1. AgSbS2 (C2/c), (101) surface: ML-r2SCAN meta-GGA E<sub>surf</sub> 0.26 J/m²
2. hexagonal Y<sub>2</sub>Al(20-21) slab (P6<sub>3</sub>/mmc): ML-r2SCAN meta-GGA E<sub>surf</sub> 1.18 J/m²